Surrogate-model predictions

ML-estimated r²SCAN predicts that diffusion of interstitial Te in hexagonal lanthanum sesquioxide (q = +2) has a migration barrier of 1.12 eV.